Properties predicted by machine learning for real and hypothetical materials

| Compound | Symmetry | Functional | Bulk modulus [GPa] |
|---|---|---|---|
| Mg4SiTeSO8 | P2_1/c, No. 14 | ML-r2SCAN+rVV10 | 97 |
| Y3SrZn8 | P3m1, No. 156 | ML-r2SCAN | 67 |